Estimated by a model fitted to DFT

According to ML-predicted r2SCAN+rVV10, ScB$_{12}$ (100)/ZnSiN$_2$ (010) (remark: this method failed a lab check: work of separation) has a work of separation of 3.67 J/m².
According to ML-predicted r2SCAN+rVV10, BiTi$_8$O$_7$ (010)/BaTe$_3$ (100) (remark: this method failed a lab check: work of separation) has a work of separation of 1.17 J/m².
According to ML-predicted r2SCAN+rVV10, ScSe (100)/ScRh$_3$ (100) has a work of separation of 3.18 J/m².
At the ML-predicted r2SCAN+rVV10 level, Ba$_3$V$_2$O$_8$ (0001)/Cu$_2$O (111) shows a work of separation of 1 J/m².
According to ML-predicted r2SCAN+rVV10, HoHg (111)/trigonal La$_2$O$_3$ (0001) (remark: this method failed a lab check: work of separation) has a work of separation of 1.44 J/m².
At the ML-predicted r2SCAN+rVV10 level, NdGa$_2$ (10-12)/LaOF (100) (remark: this method failed a lab check: work of separation) shows a work of separation of 1.34 J/m².
According to ML-predicted r2SCAN+rVV10, NbB (010)/LaVO$_4$ (010) (remark: this method failed a lab check: work of separation) has a work of separation of 2.2 J/m².
According to ML-predicted r2SCAN+rVV10, Fd-3m YRh2(111) on I4/mmm In(101) has a work of separation of 2.91 J/m².
At the ML-predicted r2SCAN+rVV10 level, YPt$_2$ (110)/Cu (110) shows a work of separation of 3.4 J/m².
According to ML-predicted r2SCAN+rVV10, Pd$_3$Te$_2$ (010)/WN (10-10) has a work of separation of 1.19 J/m².
At the ML-predicted r2SCAN+rVV10 level, Fm-3m LiH(100) on I-4 Cu2ZnSnS4(001) shows a work of separation of 0.71 J/m².
At the ML-predicted r2SCAN+rVV10 level, the Ca (001)/Li$_2$SiO$_3$ (100) (lithium metasilicate structure) interface (remark: this method failed a lab check: a work of adhesion's change between two substrates) shows a work of separation of 0.56 J/m².